Estimates from a network trained on simulations for known or invented materials (not first-principles results)

compound; symmetry; method; result
(010)-oriented CeP6N12H4 surface; No. 42; an ML model of the study of adsorption in HSE06 (starting from r²SCAN's structures); nitrogen adsorption energy calculated with the HSE06 hybrid functional 0.91 eV
(001)-oriented GaIr2La2 surface; No. 71; ML-RPBE; OH adsorption energy (RPBE) -1.65 eV